Formula & Symmetry & System & Theory & Remark & Result \\
\hline
AlInN$_{2}$(100) (Pmc2$_{1}$) [wurtzite (11-20)]/C(111) (Fd$\bar{3}$m) heterojunction, coincidence cell 3 & - & - & ML-r²SCAN+rVV10 with HSE06 band edges & - & valence offset (film less substrate) -0.61 eV \\
F$_{4}$K$_{2}$Pb & I4/mmm, No. 139 & - & ML-r²SCAN+U & - & bulk modulus 35.1 GPa \\
Ag$_{10}$CoGa$_{2}$Pd$_{9}$Sc$_{6}$ & I$\bar{4}$2m, No. 121 & - & ML-DFT-r2SCAN & - & plasma frequency 3.14 eV \\
GeSe(100) (Pnma) covered by AcCl$_{3}$(10$\bar{1}$0) (P6$_{3}$/m) & - & - & ML-r²SCAN+rVV10 & this method failed a lab check & work of separation 0.18 J/m² \\
RuZn$_{3}$ & P6$_{3}$/mmc, No. 194 & - & ML-r²SCAN, quasi-harmonic to first order & - & mean linear thermal expansion at 300 K by r2SCAN 14.3 10⁻⁶/K \\
Hf$_{2}$Pt$_{3}$S$_{12}$Sn & C2/m, No. 12 & neutral S monovacancy, sulfur chemical potential at its upper limit & ML-r²SCAN+rVV10 & - & defect formation energy 1.84 eV \\
melt-quenched amorphous 37.9Ta$_{2}$O$_{5}$·31.7TiO$_{2}$·22.1ZnO·8.3GeO$_{2}$ & - & - & ML-DFT-r2SCAN & a learned potential made the glass & static dielectric constant 19.5 \\
NiTi2O5 & C2/c & - & ML-PBEsol+U & without LO-TO splitting & top optical phonon 770 cm-1 \\
AlP/Al0.25Ga0.75As0.625Sb0.375 on ZnSe(001) & - & - & ML-HSE06 + spin-orbit coupling & this method failed a lab check & hole barrier from the first layer into the second -1.40 eV \\
NaIn2AgSe3S & C2 & - & ML-DFT-r2SCAN & - & estimated band gap 1.17 eV \\
Rb$_{2}$TeCl$_{6}$(110) (Fm$\bar{3}$m)/CuAlS$_{2}$(110) (I$\bar{4}$2d) heterojunction & - & - & ML-r²SCAN+rVV10 with HSE06 band edges & - & valence offset (film less substrate) -1.79 eV \\
CuSCN & P63mc & P on S's site & ML-DFT-HSE06 & further charges may be stable & transition level above valence band (0/-1) 1.14 eV \\
CdTe(110) (F$\bar{4}$3m) covered by Co$_{2}$FeSi(110) (Fm$\bar{3}$m) & - & - & ML-r²SCAN+rVV10 & this method failed a lab check & work of separation 1.35 J/m² \\
(100)-oriented Br$_{4}$GaNa surface & P2$_{1}$2$_{1}$2$_{1}$, No. 19 & - & ML-r²SCAN+rVV10 & - & surface energy 0.16 J/m2 \\
Ba$_{2}$BiSbO$_{6}$(01$\bar{1}$2) (R$\bar{3}$)/CsGeI$_{3}$(11$\bar{2}$0) (R3m) heterojunction & - & - & ML-r²SCAN+rVV10 with HSE06 band edges & - & valence offset (film less substrate) 0.06 eV \\
AlAs$_{3}$Ca$_{3}$ & P6$_{3}$/m, No. 176 & - & ML-HSE06 with spin-orbit coupling where it matters, over all directions & - & mean electron mass 0.59 m_e \\
TiN(001)/Al$_{2}$O$_{3}$(01$\bar{1}$2) (corundum structure) interface & - & - & ML-r²SCAN+rVV10 with HSE06 band edges & - & electron barrier 3.33 eV \\
BaTiO$_{3}$/PbTiO$_{3}$, strained to LaScO$_{3}$ (001) & - & - & an ML model of a dielectric-dependent hybrid + spin-orbit coupling & this method failed a lab check & electron barrier from the first layer into the second 0.03 eV \\
RuO$_{2}$(110)–1L-MoSi$_{2}$N$_{4}$ interface & - & - & ML-r²SCAN+rVV10 & - & unrelaxed work of separation 0.39 J/m² \\
Zr2MoSi2 & P4/mbm & - & ML-DFT-r2SCAN & - & shear modulus 114 GPa \\
AlP(001) with a TaGe$_{2}$ overlayer & - & - & ML-DFT-r2SCAN & - & interface energy 1.37 J/m² \\
BaHf2Zn3InFe6 & Cmcm & - & ML-DFT-r2SCAN & - & energy of formation -0.04 eV/atom \\
AlN(10$\bar{1}$0) with a LaSi overlayer & - & - & ML-r²SCAN with HSE06 band edges & this method failed a lab check & electron barrier 2.43 eV \\
BaMgO$_{8}$Si$_{2}$Sr$_{2}$ & P$\bar{3}$m1, No. 164 & Y incorporated on the Sr sublattice & ML-DFT-HSE06 & further charges may be stable & transition level above valence band (+1/0) 5.97 eV \\